Surrogate-model predictions

Formula	Theory	Remark	Result
TaB2(10-12)/Mg(10-10)	ML-predicted r2SCAN+rVV10	-	work of separation (WoS) 2.3 J m⁻²
interface between Pd(001) and C-terminated Ti3AlC(111) (antiperovskite structure)	ML-predicted r2SCAN+rVV10	this method has passed no lab check, and failed one on pairs that react	interfacial cleavage energy 4.5 J m⁻²